Estimated by a model fitted to DFT

Q: What does surrogate r²SCAN+rVV10 give for a V(110)/YGe(001) junction?
A: The work of separation is 2.8 J/m².